Estimated by a model fitted to DFT

estimated r²SCAN+rVV10 gives tetragonal MoO$_{2}$(001) on HfO$_{2}$(001) (Pbca) (remark: this method failed a lab check: work of separation) a separation work of 2.2 J/m2. estimated r²SCAN+rVV10 predicts that CoPt(001) on K$_{2}$Se$_{3}$(010) (remark: this method failed a lab check: work of separation) has a separation work of 2.6 J/m2. estimated r²SCAN+rVV10 predicts that YbSi$_{2}$(11$\bar{2}$1) on TiIr$_{3}$(110) has a separation work of 4.8 J/m2. estimated r²SCAN+rVV10 predicts that hexagonal Co(10$\bar{1}$0) on orthorhombic CsPbBr$_{3}$(010) (remark: this method failed a lab check: work of separation) has a separation work of 1.2 J/m2. estimated r²SCAN+rVV10 predicts that Fm-3m La(111) on Fm-3m InTe(100) has a separation work of 2 J/m2. estimated r²SCAN+rVV10 gives hexagonal GaN(10$\bar{1}$0) on rhombohedral Al$_{2}$O$_{3}$(11$\bar{2}$3) a separation work of 1.9 J/m2. estimated r²SCAN+rVV10 gives P6/mmm NdGa2(0001) on Fd-3m LiGa(100) a separation work of 1.9 J/m2. estimated r²SCAN+rVV10 predicts that Co$_{2}$MnGe(100) on SrMg(100) has a separation work of 3.2 J/m2. estimated r²SCAN+rVV10 gives VN(100) on NbGe$_{2}$(0001) a separation work of 2 J/m2. estimated r²SCAN+rVV10 predicts that ScNi$_{2}$(111) on hexagonal MoTe$_{2}$(0001) (remark: this method failed a lab check: work of separation) has a separation work of 1.4 J/m2. estimated r²SCAN+rVV10 gives Ru$_{4}$Si$_{3}$(001) on Ba$_{3}$SnO(100) a separation work of 2.2 J/m2. estimated r²SCAN+rVV10 gives P63/mmc V2GaC(0001) on Pnma SrCO3(100) (remark: this method failed a lab check: work of separation) a separation work of 1.5 J/m2. estimated r²SCAN+rVV10 gives ZnSiN$_{2}$(120) on LiRhO$_{2}$(0001) a separation work of 1.3 J/m2. estimated r²SCAN+rVV10 gives CoAl(110)/TiN(110) (remark: this method has passed no lab check, and failed one on pairs that react) an ideal work of separation (W$_{sep}$) of 3.1 J/m2. estimated r²SCAN+rVV10 predicts that Mo$_{2}$N(001) on TmAu(111) has a separation work of 2.9 J/m2. estimated r²SCAN+rVV10 gives Pnma Pt3Ge2(100) on P-3m1 MgBe2N2(0001) (remark: this method failed a lab check: work of separation) a separation work of 1.3 J/m2. estimated r²SCAN+rVV10 predicts that P63/mmc Tc(0001) on F-43m GaAs(111)B (remark: this method failed a lab check: work of separation) has a separation work of 3 J/m2. estimated r²SCAN+rVV10 predicts that Pb(111) on Hf$_{2}$Si(101) has a separation work of 2.1 J/m2. estimated r²SCAN+rVV10 gives P21/m TaSe3(10-2) on P6/mmm YSi2(11-20) a separation work of 0.8 J/m2. estimated r²SCAN+rVV10 predicts that Cu$_{3}$Ge(100) on ZrB$_{12}$(111) has a separation work of 3.3 J/m2. estimated r²SCAN+rVV10 gives BaZrN$_{2}$(001) on RbMnF$_{3}$(100) a separation work of 2.1 J/m2. estimated r²SCAN+rVV10 gives Sr(10$\bar{1}$1) on NiSi(001) a separation work of 2.1 J/m2. estimated r²SCAN+rVV10 gives C2/m NbAs2(001) on Fm-3m RbCl(110) (remark: this method failed a lab check: work of separation) a separation work of 0.6 J/m2. estimated r²SCAN+rVV10 predicts that NbC(100) on NbGe$_{2}$(0001) has a separation work of 2 J/m2. estimated r²SCAN+rVV10 predicts that Fm-3m TaN(100) on I4/mcm CoSn2(100) has a separation work of 1.5 J/m2. estimated r²SCAN+rVV10 gives NbB(111) on BiI$_{3}$(01$\bar{1}$2) (remark: this method failed a lab check: work of separation) a separation work of 1.6 J/m2. estimated r²SCAN+rVV10 predicts that Hf$_{3}$AlN(001) on ZrSe$_{2}$(0001) (remark: this method failed a lab check: work of separation) has a separation work of 1.6 J/m2. estimated r²SCAN+rVV10 gives R-3m Bi(0001) on P63/mmc NiSb(10-10) a separation work of 0.5 J/m2. estimated r²SCAN+rVV10 predicts that Cu(111) on CaSb$_{2}$O$_{6}$(11$\bar{2}$0) (remark: this method failed a lab check: work of separation) has a separation work of 1.9 J/m2. estimated r²SCAN+rVV10 predicts that LaGa$_{2}$(10$\bar{1}$2) on LaYO$_{3}$(100) (remark: this method failed a lab check: work of separation) has a separation work of 1.2 J/m2. estimated r²SCAN+rVV10 gives P4/nmm SrHCl(001) on Pnma SrCaGe(001) a separation work of 0.4 J/m2. estimated r²SCAN+rVV10 gives SrNiF$_{6}$(11$\bar{2}$0) on CsBr(100) a separation work of 0.4 J/m2.